ML estimates for known or invented materials (not calculations)

CaAgP (P-62m, no. 189) by ML-r2SCAN → Im ε_inter at ħω = 5 eV 7.8
Ta4GeSi (P4/mcc, no. 124) by ML-r2SCAN → Im ε_inter at ħω = 5 eV 11
Ca2NiAg4Al3 (P-4m2, no. 115) by ML-r2SCAN → Im ε_inter at ħω = 5 eV 4.2
Mn3Rh2Ir3 (Immm, no. 71) by ML-r2SCAN → Im ε_inter at ħω = 5 eV 7.2
Rh4In3Al (C2/m, no. 12) by ML-r2SCAN → Im ε_inter at ħω = 5 eV 7.8
Rh2CuAl4 (P4/mmm, no. 123) by ML-r2SCAN → Im ε_inter at ħω = 5 eV 7.0
Ba3Pd4Bi4 (Immm) by ML-r2SCAN+rVV10 → Im ε_inter at ħω = 5 eV 6.7
Y3Ru2Se (R3m) by ML-r2SCAN → Im ε_inter at ħω = 5 eV 8.3
F2Ni2Au (P4/mbm, no. 127) by ML-r2SCAN → Im ε_inter at ħω = 5 eV 2.8
LaNi2Zn9 (I4_1/amd, no. 141) by ML-r2SCAN → Im ε_inter at ħω = 5 eV 6.6
Cu2GeTe4 (I-42m) by ML-r2SCAN+rVV10 → Im ε_inter at ħω = 5 eV 8.3
PdAuB (F-43m, no. 216) by ML-r2SCAN → Im ε_inter at ħω = 5 eV 6.5
CaCu3Ni4C12 (P3m1, no. 156) by ML-r2SCAN+U → Im ε_inter at ħω = 5 eV 5.3
La2InN (Cmcm, no. 63) by ML-r2SCAN → Im ε_inter at ħω = 5 eV 7.1
Sr3IrP4 (Immm, no. 71) by ML-r2SCAN → Im ε_inter at ħω = 5 eV 7.2
La3Ni2Sn7 (Cmmm, no. 65) by ML-r2SCAN → Im ε_inter at ħω = 5 eV 8.1
LaMg6Ge4 (P-6m2, no. 187) by ML-r2SCAN → Im ε_inter at ħω = 5 eV 6.6
Ti9Ge3Se3N (P-3m1, no. 164) by ML-r2SCAN+rVV10 → Im ε_inter at ħω = 5 eV 10
CaPd2AsP (I4mm) by ML-r2SCAN → Im ε_inter at ħω = 5 eV 6.4
Pd2Pt (I4/mmm, no. 139) by ML-r2SCAN → Im ε_inter at ħω = 5 eV 4.3
SiNi9Pd5Rh (I4/mmm, no. 139) by ML-r2SCAN → Im ε_inter at ħω = 5 eV 5.5
HfZr2Ti3Se12 (P6_3mc, no. 186) by ML-r2SCAN+rVV10 → Im ε_inter at ħω = 5 eV 9
BeFe4Al (F-43m, no. 216) by ML-r2SCAN → Im ε_inter at ħω = 5 eV 7.0
MnRh5Cu2 (I4/mmm, no. 139) by ML-r2SCAN → Im ε_inter at ħω = 5 eV 5.2